Estimates, from a fitted model

ML-estimated formation enthalpy [eV per atom]
ZnCrO4 (Pmn21), -1.72
CoH12Br3O6, -0.96
LiPrH4, -0.58
SrLiPO4, -3.06
Yb3Ga5O12, -2.86
Sr4CO6, -2.90
YAgSe2, -1.39
RbGdCl4, -2.54
Ti0.6Zr0.4H1.5, -0.49
GdB, -0.47
Al11Ru, -0.21
La2MgPbO6, -2.86
Rb2ReBr6, -1.23
CsIO2, -1.10
RuIn (P63/mmc), -0.05
Al3Cu, -0.13
ZrBr4, -1.58
LaFeS3, -1.56
CrNiS4, -0.61
SbCF4, -1.73
AgCS2 (P21/c), 0.06
VCr2, -0.01
TlAg9S5 (R-3c), -0.14
Sc3GeI13, -1.09
NaHoCl4, -2.43
Rb2GeBr4, -1.42
HfFe, -0.29
KIN2Cl2, -0.59
TeCl, -0.36
BiS0.7Se0.3I, -0.39
YSe3, -1.37
Na4Hf3Te16, -0.70